ML estimates for possibly hypothetical materials.

[ML-r2SCAN+rVV10] monolayer SnSe2 on Ag(111): unrelaxed work of separation = 1.04 J/m²